Formula	Symmetry	System	Method	Remark	Result
BaZnSb₄I₂O₇	P2₁2₁2₁	-	ML-HSE06	-	predicted band gap Eg 3.11 eV
a-Ga₇₄Bi₁₅As₁₁ (at.%)	-	-	an ML model of a learned potential	-	mass density ρm 5.14 g/cm3
ZrTi2Ga4	I4/mmm	neutral Ga vacancy, Ga-rich	ML-r2SCAN	-	formation energy 2.10 eV
Li5NbO5	C2/c	-	ML-r2SCAN	-	predicted band gap Eg 3.98 eV
interface between Pd₅In₃ and c-BN(001)	-	-	ML-r²SCAN with HSE06 band edges	this method failed a lab check	electron Schottky barrier 3.38 eV
CsAcSeO	P6₃mc	-	ML-r²SCAN+rVV10	-	mh* 1.90 m_0
Cu3Au(111) on WC-ended W2C(110) (ζ-Fe2N structure)	-	-	ML-r²SCAN+rVV10	this method failed a lab check	work of separation (WoS) 3.26 J/m2
amorphous Se68Sc18Mg14 oxide	-	-	an ML model of a learned potential	-	mass density ρm 3.60 g/cm3
Sc₁₂Ta₃Ge	P4/mmm	-	ML-r2SCAN	-	elastic shear modulus 36.0 GPa
non-crystalline Si₂₃As₃₆Te₈Se₃₃ (at.%)	-	-	ML-r²SCAN+D3	a learned potential made the glass	predicted band gap excluding tail states 1.68 eV
ScAlFeGe₄Ir	P31m	-	ML-r2SCAN	-	predicted band gap Eg 0.00 eV
ZrNi3 on 4H-SiC(0001)	-	-	ML-r2SCAN	-	specific interfacial energy 1.33 J/m2